Estimates for ideal, clean interfaces

According to ML-predicted r2SCAN+rVV10, rhombohedral germanium telluride (112̄0) covered by lead selenide (100) has a work of separation of 0.4 J/m2. According to ML-predicted r2SCAN+rVV10, Fd-3m LaMg2(111) on P-3m1 Ta2C(0001) has a work of separation of 3.2 J/m2. At the ML-predicted r2SCAN+rVV10 level, SrAgP(0001) covered by bcc tungsten(111) (remark: this method failed a lab check: work of separation) shows a work of separation of 3.4 J/m2. According to ML-predicted r2SCAN+rVV10, P63/mmc YCuO2(10-10) on I4/mmm Bi2O2Te(101) has a work of separation of 0.6 J/m2. According to ML-predicted r2SCAN+rVV10, magnesium diboride (101̄1) covered by ytterbium disilicide (112̄0) has a work of separation of 2 J/m2. According to ML-predicted r2SCAN+rVV10, aluminum arsenide (110) covered by magnesium iodide (0001) has a work of separation of 0.2 J/m2. According to ML-predicted r2SCAN+rVV10, zinc aluminum telluride (100) covered by vanadium diboride (101̄2) (remark: this method failed a lab check: work of separation) has a work of separation of 1.4 J/m2. According to ML-predicted r2SCAN+rVV10, K₂Pt(111) covered by PtIn₂(111) (remark: this method failed a lab check: work of separation) has a work of separation of 0.8 J/m2. At the ML-predicted r2SCAN+rVV10 level, chromium monoboride (111) covered by PtSn(101̄0) shows a work of separation of 1.9 J/m2. According to ML-predicted r2SCAN+rVV10, P6/mmm NbB2(0001) on Fm-3m ZrO2(111) (remark: this method failed a lab check: work of separation) has a work of separation of 2.3 J/m2. At the ML-predicted r2SCAN+rVV10 level, zinc telluride (110) covered by copper gallium diselenide (101) shows a work of separation of 0.5 J/m2. According to ML-predicted r2SCAN+rVV10, lanthanum oxytelluride (103) covered by silver aluminum selenide (101) has a work of separation of 0.7 J/m2. At the ML-predicted r2SCAN+rVV10 level, aluminum nitride (101̄0) covered by Pt₂Si₃(0001) (remark: this method failed a lab check: work of separation) shows a work of separation of 2.2 J/m2. At the ML-predicted r2SCAN+rVV10 level, Cmcm InBr(110) on P-4m2 CdZnTe2(100) [zincblende (110)] shows a work of separation of 0.6 J/m2. According to ML-predicted r2SCAN+rVV10, gallium(001) covered by indium monotelluride (111) has a work of separation of 1.1 J/m2. According to ML-predicted r2SCAN+rVV10, strontium nitride bromide (0001) covered by bismuth(0001) (remark: this method failed a lab check: work of separation) has a work of separation of 0.2 J/m2. According to ML-predicted r2SCAN+rVV10, Fe(110) on Sr-ended SrZrO3(101) (orthorhombic perovskite structure) (remark: this method failed a lab check: a work of adhesion's change between two substrates) has a work of separation of 1.1 J/m2. According to ML-predicted r2SCAN+rVV10, lead fluoride (111) (fluorite structure) covered by thallium(0001) (remark: this method failed a lab check: a work of adhesion's change between two substrates) has a work of separation of 0.4 J/m2. At the ML-predicted r2SCAN+rVV10 level, barium oxide (110) (rock salt structure) covered by platinum(001) (remark: this method failed a lab check: a work of adhesion's change between two substrates) shows a work of separation of 1.6 J/m2. At the ML-predicted r2SCAN+rVV10 level, lithium bromide (110) covered by Lu₂WO₆(101) shows a work of separation of 1.1 J/m2. At the ML-predicted r2SCAN+rVV10 level, holmium monotelluride (100) covered by dititanium oxide (0001) shows a work of separation of 2.3 J/m2. At the ML-predicted r2SCAN+rVV10 level, Pnma Ni3B(011) on Fm-3m Cu(100) shows a work of separation of 3.7 J/m2. At the ML-predicted r2SCAN+rVV10 level, barium oxide (110) (rock salt structure) covered by thallium(0001) (remark: this method failed a lab check: a work of adhesion's change between two substrates) shows a work of separation of 0.8 J/m2. At the ML-predicted r2SCAN+rVV10 level, tetragonal zirconia(101) covered by protactinium(110) (remark: this method failed a lab check: work of separation) shows a work of separation of 2.3 J/m2.